Machine-learning estimates, not calculations

ML-predicted r²SCAN+rVV10 predicts that a LuRh2(100) [Fd-3m]/HfMo2(110) [Fd-3m] junction has a work of separation of 4.8 J/m². ML-predicted r²SCAN+rVV10 gives a Ba2BiSbO6(11-20) [R-3]/GeO2(100) [P42/mnm] junction a work of separation of 1.1 J/m². ML-predicted r²SCAN+rVV10 gives a W2B(001) [I4/mcm]/OsSb2(010) [Pnnm] junction (remark: this method failed a lab check: work of separation) a work of separation of 3.4 J/m². ML-predicted r²SCAN+rVV10 predicts that a Pt2B(0001) [P63/mmc]/Sc3InN(110) [Pm-3m] junction has a work of separation of 3.2 J/m². ML-predicted r²SCAN+rVV10 gives Pnnm CuSe2(001) on I4/mmm Dy2O2Te(101) (remark: this method failed a lab check: work of separation) a work of separation of 0.7 J/m². ML-predicted r²SCAN+rVV10 gives the Ag(111)–Si-terminated RuSi(111) interface (remark: this method has passed no lab check, and failed one on pairs that react) a work of separation of 2.3 J/m². ML-predicted r²SCAN+rVV10 gives a Mn2Au(103) [I4/mmm]/MoP2(010) [Cmc21] junction a work of separation of 2.2 J/m². ML-predicted r²SCAN+rVV10 predicts that a TmMg(100) [Pm-3m]/NiSi3P4(100) [I-42m] junction (remark: this method failed a lab check: work of separation) has a work of separation of 3.6 J/m². ML-predicted r²SCAN+rVV10 predicts that a W2C(010) [Pbcn]/YGe3(010) [Cmcm] junction has a work of separation of 3.4 J/m². ML-predicted r²SCAN+rVV10 gives the Fe(110)–MoSi-terminated Mo3Si(001) interface (remark: this method has passed no lab check, and failed one on pairs that react) a work of separation of 4.5 J/m². ML-predicted r²SCAN+rVV10 gives a Sr2GeSe4(100) [Ama2]/Rb3AuO(110) [Pm-3m] junction a work of separation of 0.9 J/m². ML-predicted r²SCAN+rVV10 predicts that Cmcm NbB(010) on Pnma NiSi(011) has a work of separation of 4.3 J/m². ML-predicted r²SCAN+rVV10 gives a SrPd5(10-10) [P6/mmm]/ThIr5(0001) [P6/mmm] junction a work of separation of 4.2 J/m². ML-predicted r²SCAN+rVV10 predicts that a Ta5Si3(110) [I4/mcm]/GeSe(100) [Pnma] junction (remark: this method failed a lab check: work of separation) has a work of separation of 2.5 J/m². ML-predicted r²SCAN+rVV10 gives P-62m TaN(11-20) on P6/mmm BaAg5(10-10) a work of separation of 1.7 J/m². ML-predicted r²SCAN+rVV10 gives an YP(100) [Fm-3m]/Ti2AlN(10-10) [P63/mmc] junction a work of separation of 1.2 J/m².